Surrogate-model predictions for possibly hypothetical materials (not first-principles results):

We ran ML-r2SCAN on melt-quenched amorphous Ti77B23 (at.%) (remark: a learned potential made the glass) and found that its formation energy per atom is -0.2 eV atom⁻¹. We ran ML-r2SCAN+rVV10 on Cu and Hg on each other's sites in Cu2HgGeTe3S in Cm (charge: 0) and found that its E_f (close antisite pair) is 0.2 eV. When Bi16FeRh7 in P1 is calculated with ML-r2SCAN+rVV10, the formation energy from the elements is -0.1 eV atom⁻¹. When Mn8O29Sr16 in P1 is calculated with ML-r2SCAN+U, the formation energy from the elements is -2.8 eV atom⁻¹. When 2L-AgAuI4 is calculated with ML-r2SCAN+rVV10 (remark: this method failed a lab check), the work of adhesion is 0.26 J/m^2. We ran ML-r2SCAN on Ag2AlInO4 in P-3m1 and found that its modulus of rigidity (G) is 38 GPa. When Na4PbO4 in P-1 is calculated with ML-r2SCAN, the ε∞ is 3.2. We ran ML-r2SCAN+rVV10 with HSE06 band edges on TiN(001)/paratellurite-structured TeO2(101) and found that its φBn is 1.3 eV. We ran ML-r2SCAN+U on CrMgO6Si2 in Pbca (remark: without LO-TO splitting) and found that its maximum zone-center phonon frequency (no LO-TO splitting) is 1119 cm-1. We ran an ML model of the study of a defect (r2SCAN, against HSE06's band edges, with one trapped carrier's self-interaction removed) on a F interstitial defect (F_i) in Ga4O8Ti in C2/m (remark: further charges may be stable) and found that its formation energy of the defect with the Fermi level at mid-gap, under growth conditions that favour it is 1.9 eV. When the a-SiO2/a-HfO2 heterostructure with a ternary oxide interlayer of 75 cation% Nb and 25 cation% Ti is calculated with ML-r2SCAN (remark: a learned potential made the glass; this method failed a lab check; the HfO2 is largely crystalline), the Vth change is -0.20 V. When an Al-on-Zn substitution (Al_Zn) in SSe4Zn5 in I-4 (in the growth regime where the defect forms most readily) is calculated with ML-r2SCAN with HSE06 band edges (remark: further charges may be stable), the formation energy (EF = Eg/2) is -0.2 eV.